Machine-learned estimates follow: all values approximate what the named method would give, and none is a calculation or measurement. Some random noise has been added.

Entry for AgMg(110)/N-ended Ta2N(11-21) (ε-Fe2N structure) with 0.43 ML of H between film and substrate (remark: not checked against measurements): ML-r2SCAN relaxed film-substrate work of separation = about 1.3 J/m2.
The ML-r2SCAN data give the work of adhesion (energy per area to part the interface into relaxed surfaces, leaving the impurity where the energy is lower) for Hf-ended SrHfO3(010) (orthorhombic perovskite structure) covered first with C at an areal density of 12.0 nm^-2 and then with Ni(111) (remark: not checked against measurements) as 0.62 J/m².
In ML-r2SCAN, the work of adhesion (energy per area to part the interface into relaxed surfaces, leaving the impurity where the energy is lower) associated with Bi(0001) bonded to B-ended aluminium diboride-type ZrB2(0001) with an amount of B equivalent to 1.14 ML in between (remark: not checked against measurements) is 0.2 J/m2.
For reference, the ML-r2SCAN interfacial work of separation (both surfaces relaxed, impurity retained by the one that binds it more strongly) for a film of Bi(0001) on YVO4(100) (zircon structure) with Cr at an areal density of 4.5 nm^-2 at the interface (remark: not checked against measurements) is 0.6 J/m².
In this work, the relaxed separation work (lower of the values for leaving the impurity on the film or on the substrate) for the Bi(0001)/zircon-type ZrSiO4(101) interface after the addition of a sheet density of 1.1e15 C atoms per cm² (remark: this method failed a lab check: a work of adhesion's change between two substrates) at the ML-r2SCAN+rVV10 level is 0.4 J/m².
Modelling a film of Ag(111) on MoB(112) (α-MoB structure) with F at 3.5 atoms per nm² at the interface (remark: not checked against measurements) with ML-r2SCAN, one finds that the relaxed work of adhesion is 1.1 J/m².
Result for In(101) on Al-ended 211 MAX-type V2AlC(0001) with an amount of Cl equivalent to 0.71 ML between them (remark: not checked against measurements), ML-r2SCAN level, interfacial work of separation (both surfaces relaxed, impurity retained by the one that binds it more strongly): about 0.2 J/m².
Result for the TiN(001)/Ru-ended RuSi(111) (caesium chloride structure) interface with 1/2 ML of P (remark: not checked against measurements), ML-r2SCAN level, work of separation (relaxed separated slabs minus the joined interface, per unit area, with the impurity on its preferred side): about 0.6 J/m².
